# Surrogate-model predictions for materials that may not exist (not calculations)

trigonal WSeCl [P3m1]; ML-DFT (r2SCAN); incompressibility 31.5 GPa
monoclinic La$_{4}$RhPtTe$_{2}$ [P2/m]; ML-r²SCAN+rVV10; incompressibility 63 GPa